Estimates, from a fitted model

The ML-estimated Youngs modulus of CsPS3 has a value of 12.7 GPa.